Estimates, from a fitted model

# ML-estimated bulk modulus [GPa]; ML-estimated ΔH_f [eV/atom]; ML-estimated Debye temperature [K]; ML-estimated volume per atom [Å³ per atom]
MoOsSe4: 48.0, -0.46, 220, 20.6
ClCrS [Pmmn]: 19.4, -1.16, 290, 20.2
NdMnAsO0.8F0.2: 76, -2.07, 280, 18.43
Co0.9Pd0.1: 183, -0.02, 420, 11.62
O19Ta3W6Y2: 187, -2.52, 410, 12.01
AlI3O9: 37.1, -0.88, 280, 14.22
CeFe4O12: 104, -1.65, 460, 11.70
Bi2ClTe: 40.0, -0.44, 140, 32.5